Estimated by a model fitted to DFT

Compound  Functional  Remark  Work of separation [J/m²]
C2/m Nb6C5(11-1) on Fm-3m Ir(111)  estimated r2SCAN+rVV10  -  4.16
PbSe (110) with a ThTe (110) overlayer  estimated r2SCAN+rVV10  this method failed a lab check: work of separation  1.16
P-4m2 InGaP2(112) [zincblende (110)] on R-3m RbTmO2(10-11)  estimated r2SCAN+rVV10  -  0.78
Al (111) with a HgIn (11-20) overlayer  estimated r2SCAN+rVV10  -  1.2
BaTe$_3$ (001) with an Y$_2$C$_3$ (100) overlayer  estimated r2SCAN+rVV10  this method failed a lab check: work of separation  2.33
ThNi$_2$ (0001) with a MoGe$_2$ (101) overlayer  estimated r2SCAN+rVV10  -  3.9
IrGe (011) with a HfB$_2$ (10-11) overlayer  estimated r2SCAN+rVV10  -  3.01
BaMoO$_4$ (001) with a Zr$_5$Si$_3$ (0001) overlayer  estimated r2SCAN+rVV10  this method failed a lab check: work of separation  1.6
Pr$_2$O$_2$S (01-11) with a FePt (001) overlayer  estimated r2SCAN+rVV10  this method failed a lab check: work of separation  1.89
Tb$_2$O$_2$Te (103) with a Bi$_2$O$_2$Te (103) overlayer  estimated r2SCAN+rVV10  -  1.31
RbBr (110) with an ε-GaSe (0001) overlayer  estimated r2SCAN+rVV10  -  0.18
CaSO$_4$ (100) with an InN (0001)B overlayer  estimated r2SCAN+rVV10  -  0.88
F-43m TiPtGe(100) on P63/mmc SrCuAs(10-10)  estimated r2SCAN+rVV10  -  1.61
Ta$_2$C (10-10) with a VB (010) overlayer  estimated r2SCAN+rVV10  -  5.93
Pt$_3$Sn (111)/N-terminated TaN (10−12) (tungsten carbide type)  estimated r2SCAN+rVV10  this method has passed no lab check, and failed one on pairs that react  2.04
Pbcn Mo2C(101) on Pm-3n Cr3Si(110)  estimated r2SCAN+rVV10  -  5.59
Imm2 Cu2SnTe3(010) on P63/mmc Mg(0001)  estimated r2SCAN+rVV10  -  0.84
Fe$_3$Al$_2$Si$_4$ (001) with a body-centered cubic W (110) overlayer  estimated r2SCAN+rVV10  -  4.38
TiTe$_2$ (0001) with a CoPt (100) overlayer  estimated r2SCAN+rVV10  -  1.46
P6/mmm TaB2(10-11) on Fm-3m Pd(110)  estimated r2SCAN+rVV10  -  3.44
Pd (100) with a Ta$_2$C (0001) overlayer  estimated r2SCAN+rVV10  -  5.91
Cc Cu2SiS3(010) on R-3m Sb2Te3(0001)  estimated r2SCAN+rVV10  -  0.28
AlInAs$_2$ (001) [zincblende (100)] with an AuBr (001) overlayer  estimated r2SCAN+rVV10  -  0.35
trigonal GeO$_2$ (10-10) with a Nb$_5$Te$_4$ (110) overlayer  estimated r2SCAN+rVV10  this method failed a lab check: work of separation  1.53